Please note that all values here are machine-learned estimates of the indicated method's results, not actual calculations or measurements. Some random noise has been added.

Applied to W on the Ti sublattice next to a single Ag interstitial in tetragonal SrTiO3, ML-HSE06 gives the pair binding strength (energy by which the neutral pair lies below its separate neutral constituents) as 2.4 eV.
Going by ML-HSE06, the pair binding strength (energy by which the neutral pair lies below its separate neutral constituents) for the Cl_Se substitutional defect and substitutional La on the W site side by side in bulk 2H-WSe2 should be 2.04 eV.
In this work, the relaxed separation energy per unit area for Sn(100) on TaN(10-11) (ε-TaN structure) with H impurities at 6.3e14 cm⁻² where the two meet (remark: not checked against measurements) at the ML-r2SCAN level is 1.0 J/m².
Next is the dopant-decorated vacancy As3InV in germanium (remark: all defects neutral), where ML-HSE06 puts the cumulative binding energy at 5.4 eV.
With ML-r2SCAN, the interfacial segregation energy for a substitutional As atom at an interface site in the Ir2Si (Co2Si type)/Si(111) stack (remark: an idealized interface) is -1.15 eV.
For reference, the ML-r2SCAN relaxed work of separation (cost per unit area of detaching the film, with the impurity on the more favourable face) for In(101) on rock salt-type HfN(001) with F at a coverage of 1.25 ML between them (remark: not checked against measurements) is about 0.4 J/m2.
Question: For a single Na interstitial and Mg substituting for Si in adjacent positions in the Si (Fd-3m) lattice, what is the binding energy (drop in energy from two distant neutral defects to one neutral pair) in ML-HSE06? Answer: 1.65 eV.
Evaluating the segregation energy (minimum dopant energy over interface sites minus its energy within the semiconductor) for the Pt/Si(111) heterointerface hosting Be on a host lattice site (remark: an idealized interface) with ML-r2SCAN gives -1.9 eV.
Evaluating the association energy (energy released on pairing, with all species neutral) for a vacancy left by a missing O atom directly beside Mo occupying one Hf site in monoclinic HfO2 with ML-HSE06 gives 2.6 eV.
For PdGa on Si(001) with a substitutional In atom at the interface (remark: an idealized interface), the best-site segregation energy (interface minus semiconductor interior) expected from ML-r2SCAN is -1.8 eV.
The entry for the PtSn2/Si(001) heterointerface hosting the Be-on-Si substitution (remark: an idealized interface) records the ML-r2SCAN interfacial segregation energy as -2.14 eV.
The defect-defect binding energy that ML-HSE06 assigns to a single Co interstitial and a single Ge atom replacing Si on neighbouring sites in Si (Fd-3m) (remark: all defects neutral) is 0.5 eV.
The ML-r2SCAN data give the interfacial dopant segregation energy for Tl on SiGe(110) with a single Be atom replacing Si at the interface (remark: an idealized interface) as -0.82 eV.
